Formula, Functional, Interface energy [J/m²]
IrSi/ZnO (0001) metal-semiconductor junction, ML-r²SCAN, 0.63
Zr2Ag/Ge (001) metal-semiconductor junction, ML-r²SCAN, -1.11
Y2C/SiGe (110) metal-semiconductor junction, ML-r²SCAN, -0.66
RhSi/4H-SiC (000-1) metal-semiconductor junction, ML-r²SCAN, 1.76
LaC2/Ga2AsSb (001) metal-semiconductor junction, ML-r²SCAN, -0.44
NbN/GaP (110) metal-semiconductor junction, ML-r²SCAN, 0.82
PdGa/InGaAs2 (110) metal-semiconductor junction, ML-r²SCAN, 0.86
"V2C on Si(111), with segregated Ga", ML-r²SCAN, 1.20